tetragonal Sc₂PdAl₈ (No. 123) was studied in ML-r²SCAN, where its G equals 69 GPa.
a-Sb₀.₄₄Te₀.₃₄W₀.₁₂Ga₀.₁ was studied in ML-r2SCAN with HSE06's shift (remark: a learned potential made the glass; this method failed a lab check), where its predicted optical band gap (Tauc) equals 0.61 eV.
the 6H-SiC(0001)/YIr₂ interface was studied in ML-r2SCAN with HSE06 band edges (remark: this method failed a lab check), where its n-SBH equals 1.25 eV.
the (010) monoclinic Hg₈Ge₇PdO₁₆ surface (No. 12) was studied in ML-GGA-PBEsol, where its electron work function equals 4.79 eV.
the (211) cubic Rh₄Fe₃Al surface (No. 229) was studied in ML-GGA-PBEsol, where its surface energy equals 2.54 J/m2.
the (100) orthorhombic Ag₂HgSiS₄ surface (No. 33) was studied in ML-r²SCAN, where its surface energy equals 0.22 J/m2.
monoclinic Na₂Se₂O₅ (No. 11) was studied in ML-r²SCAN, where its total (electronic + ionic) dielectric constant equals 6.14.
A neutral Te vacancy defect (Vac_Te) in tetragonal ordered Hg₀.₅Cd₀.₅Te (No. 115) (in the tellurium-rich limit) was studied in ML-r2SCAN+rVV10, where its formation enthalpy equals 1.84 eV.
a Ga(010) coating on Sr-terminated orthorhombic perovskite-structured SrZrO₃(010) was studied in ML-r2SCAN+rVV10 with HSE06 band edges, where its n-SBH equals 1.49 eV.
Sb in dilute solid solution in hexagonal titanium (No. 191) was studied in ML-r²SCAN, where its heat of solution with respect to the pure elemental solute equals -1.33 eV.
monoclinic PbSi₁₀N₂H₈Cl₂ (No. 12) was studied in ML-r2SCAN and r2SCAN+rVV10, where its total (electronic + ionic) dielectric constant equals 7.8.
tetragonal NaY₉Sr₄ (No. 140) was studied in ML-r²SCAN, where its predicted Eg equals 0.00 eV.